Surrogate-model predictions

ML-predicted HSE06 hybrid DFT gives the N<sub>i</sub>–Y<sub>Hf</sub> center in ordered Hf<sub>0.5</sub>Zr<sub>0.5</sub>O<sub>2</sub> (space group Pc, monoclinic) (an ordered alloy) (remark: shallow levels aren't counted) a transition level below conduction band (+3/+2) of 4.93 eV.
estimated HSE06 hybrid DFT predicts that the Ni<sub>i</sub>–As<sub>Si</sub> center in 4H-carborundum (remark: shallow levels aren't counted) has a transition level below conduction band (+2/+1) of 2.69 eV.
ML-estimated HSE06 hybrid DFT predicts that In on Si's site next to Zn on Si's site in Si2N2O (space group Cmc21) (remark: shallow levels aren't counted) has a transition level below conduction band (0/-1) of 5.55 eV.
ML-predicted HSE06 hybrid DFT gives Li on Ga's site next to Sn on Ga's site in zinc-blende GaAs (space group F-43m) (remark: shallow levels aren't counted) a transition level below conduction band (0/-1) of 1.3 eV.